Estimates for ideal, clean interfaces

{"compound": "tetragonal CaMoO4(112) on monoclinic PbTi3O7(001)", "method": "estimated r²SCAN+rVV10", "work per unit area to separate the interface into two free surfaces [J/m2]": 0.89}
{"compound": "Fm-3m ZrB12(111) on P63/mmc Ti2AlN(0001)", "method": "estimated r²SCAN+rVV10", "work per unit area to separate the interface into two free surfaces [J/m2]": 8.42}